formula & space group & system & theory & remark & result \\
\hline
MgSb2Te4 & R-3m & - & ML-r²SCAN+rVV10 & - & mean lattice thermal conductivity with one isotope of each element at 300 K by the Boltzmann equation in r2SCAN 1.52 W/(m K) \\
RuGeO4 & P61 & Cl_O center & ML-r²SCAN with HSE06 band edges & further charges may be stable & transition level above valence band (+1/0) 1.56 eV \\
amorphous As80Y20 oxide & - & - & an ML model of a learned potential & - & density 3.87 g/cm³ \\
Rb4MgCl6 & R-3c & - & ML-r²SCAN+rVV10 & - & mean electron effective mass 0.43 m_e \\